Surrogate-model predictions

## monoclinic HfO2 in P21/c, In on Hf's site next to Te on O's site
surrogate HSE06 results
remark: shallow levels aren't counted
transition level below conduction band (+1/-1): 3.44 eV